β-Al0.25Ga1.75O3/β-ScLuO3 on β-Al0.5Ga1.5O3(−201) / an ML model of a dielectric-dependent hybrid+SOC (remark: this method failed a lab check) / electron barrier from the first layer into the second 1.85 eV
hexagonal Zr(0001)/wurtzite-stannite Cu₂CdSiSe₄(010) / ML-r²SCAN+rVV10 with HSE06 band edges (remark: this method failed a lab check) / electron barrier 0.52 eV